Estimates, from a fitted model

Columns: ML-estimated band gap [electron-volts]; ML-estimated T_m [K]
Mg2.95Ca0.05As2 = 1.94 1600
LiNd(W2S5)2 = 0.85 1700
CrSnSe3 = 0.68 1100
Ba2As1.7Bi0.3Se5 (P21) = 1.32 1100
Ge3VS4F3 = 1.70 770
NaGaS2 = 3.55 1200
K1.96Rb0.04MoSeO6 = 3.78 900
KAlSe2 = 3.54 1100